Machine-learning estimates, not calculations

At the ML-predicted HSE06 level, the Co_i defect immediately neighbouring the P_Hf substitutional defect in polar orthorhombic HfO2 (remark: shallow levels aren't counted) shows a transition level below conduction band (-1/-2) of 1.23 eV.